| formula | symmetry | system | theory | remark | result |
|---|---|---|---|---|---|
| Sr9Sb2Te6 | Cmc21 | neutral Te vacancy, Te-rich | ML-r2SCAN+rVV10 | - | defect formation energy 4.5 eV |
| In0.3125Ga0.6875Sb/In0.3125Al0.6875As on InP(001) | - | - | ML-HSE06 + SOC | this method failed a lab check | hole barrier from the first layer into the second 1.3 eV |
| GaPdMo | R-3m | - | ML-r²SCAN | - | plasma frequency 4.3 eV |
| TlY₁₂NO₂₄ | P3m1 | 300 K | ML-r²SCAN | - | isotopically pure lattice thermal conductivity 4 W/(m K) |
| Cd₄SeS₃ | P-43m | Se monovacancy | ML-DD-RSH-CAM | further charges may be stable | transition level above valence band (0/-1) 2.8 eV |
| (001) Mo₄Au₂O₁₃ surface | P-1 | - | ML-r²SCAN | - | ionization potential 6.8 eV |
| SrO-Lu₂O₃-SiO₂ glass (16.1 mol% SiO₂ and 14.9 mol% Lu₂O₃, balance SrO) | - | - | ML-r2SCAN with HSE06's shift | a learned potential made the glass; this method failed a lab check | estimated Tauc gap 4.5 eV |
| LuSc₃O₆ | R-3 | - | ML-r²SCAN | without LO-TO splitting | top optical phonon 676 cm⁻¹ |
| crystalline W₃Ti on an amorphous HfO₂ substrate, interfacial oxygen 2 nm⁻² | - | - | ML-r²SCAN | a learned potential made the glass; this method failed a lab check | effective work function 3.9 eV |
| AlMgIO₆ | P-31c | - | ML-r²SCAN | - | electronic permittivity by r2SCAN 3.3 |
| CoCu₄GeIr₃S₁₀ | P2₁ | - | ML-r2SCAN+rVV10 | - | mean lattice thermal conductivity with one isotope of each element at 300 K by the Boltzmann equation in r2SCAN 7 W/(m K) |
| (010) C₅H₅CuN₆O surface | P2₁/c | - | ML-r²SCAN | - | surface energy 0.1 J/m² |